Estimates, from a fitted model

Each compound, then its ML-estimated energy of formation [eV/atom]
Ta5Pd3 -0.26
AlCd2 0.01
I6K2W -0.82
In2Sc -0.50
Cs2RbLaCl6 (Fm-3m) -2.45
Eu2Ge2O7 -2.72
HoSe3 -1.31
Ge2InTi -0.34
AlCMn2 -0.20
AgY3F10 -3.90
SrPtO3 -1.77
O9Si4Sr (C2, #5) -3.20
PrRhS3 (Pnma, #62) -1.45
NiPb -0.04
H2O5TiZn2 -2.00
Cs3KMo2O8 -2.24
ZrSe -1.45
Fe3S2 -0.42
Cl4La5 -1.76
S5V2 (C2/c, #15) -0.83
F13O3Ta2Y3 -3.91
Na3CaH5 -0.38
F9Rh5 -1.48
CuNaO10RbSi4 -2.71